Learned estimates of DFT results for known or invented materials

Calculations on the (110) face of MgPt7 (space group Fm-3m, #225) with ML-r2SCAN yield a directionally averaged tensile surface stress of 2.65 N/m.
With ML-r2SCAN, we obtain for the (010) face of Sr3ZrFe2Cu2Te4O11 (space group Cm, #8) a directionally averaged tensile surface stress of 0.61 N/m.
Calculations on the (100) face of Mn2CS4 (space group Pnma, #62) with ML-r2SCAN yield a directionally averaged tensile surface stress of 0.35 N/m.
Calculations on the (110) face of Sc2Si2S7 (space group C2/m, #12) with ML-r2SCAN yield a directionally averaged tensile surface stress of 0.82 N/m.
With ML-r2SCAN, we obtain for the (10-13) face of Ca2ZrSi2RuO12 (space group P6/mmm, #191) a directionally averaged tensile surface stress of 0.32 N/m.
With ML-r2SCAN, we obtain for the (110) face of WRh (space group Pm-3m, #221) a directionally averaged tensile surface stress of 3.18 N/m.
Calculations on the (111) face of V6Bi2Ir4O27 (space group Pa-3, #205) with ML-r2SCAN yield a directionally averaged tensile surface stress of 0.45 N/m.
Calculations on the (101) face of Ba3CrO5 (space group I4/mcm, #140) with ML-r2SCAN+U yield a directionally averaged tensile surface stress of 0.15 N/m.
With ML-r2SCAN, we obtain for the (103) face of V2LaO2 (space group I4/mmm, #139) a directionally averaged tensile surface stress of 0.78 N/m.
Calculations on the (111) face of Cs (space group Fm-3m, #225) with ML-r2SCAN yield a directionally averaged tensile surface stress of 0.03 N/m.
With ML-r2SCAN, we obtain for the (110) face of La21Fe8C12Sb7 (space group Fm-3m, #225) a directionally averaged tensile surface stress of 0.52 N/m.
With ML-r2SCAN, we obtain for the (110) face of CuAsP (space group P213, #198) a directionally averaged tensile surface stress of 1.05 N/m.
Calculations on the (110) face of Y3Pt4Zn4 (space group Immm, #71) with ML-r2SCAN yield a directionally averaged tensile surface stress of 1.01 N/m.
Calculations on the (111) surface of GdIr2 (space group Fd-3m) with ML-r2SCAN yield a directionally averaged tensile surface stress of 3.27 N/m.
With ML-r2SCAN, we obtain for the (10-10) face of Co3In (space group P63/mmc, #194) a directionally averaged tensile surface stress of 2.13 N/m.
Calculations on the (10-11) face of AlCrH6 (space group P63/mmc, #194) with ML-r2SCAN yield a directionally averaged tensile surface stress of 0.31 N/m.
With ML-r2SCAN, we obtain for the (011) face of Ta2NbMn3Mo6 (space group Immm, #71) a directionally averaged tensile surface stress of 2.03 N/m.
With ML-r2SCAN, we obtain for the (121) face of Mg2Sc28Zn2Ga22Ni7 (space group Ima2, #46) a directionally averaged tensile surface stress of 1.24 N/m.
Calculations on the (11-3) face of Ga2OsO6 (space group Pc, #7) with ML-r2SCAN yield a directionally averaged tensile surface stress of 0.59 N/m.
Calculations on the (111) face of Cs2Nb3O5Br7 (space group C2/c, #15) with ML-r2SCAN+rVV10 yield a directionally averaged tensile surface stress of 0.12 N/m.
With ML-r2SCAN, we obtain for the (210) face of ScMnAs (space group Pnma, #62) a directionally averaged tensile surface stress of 1.08 N/m.
With ML-r2SCAN, we obtain for the (100) face of NiB (space group P42/nmc, #137) a directionally averaged tensile surface stress of 2.71 N/m.
With ML-r2SCAN+rVV10, we obtain for the (001) face of Sr2Sb3 (space group P21/c, #14) a directionally averaged tensile surface stress of 0.23 N/m.
Calculations on the (103) surface of Li3Y3Fe4N4 (space group Immm) with ML-r2SCAN yield a directionally averaged tensile surface stress of 1.01 N/m.